Estimated by a model fitted to DFT

SiC (P63mc), F_C bound to a nearest-neighbour C vacancy with charge +1, 4H | estimated r2SCAN | long-range migration barrier: 3.92 eV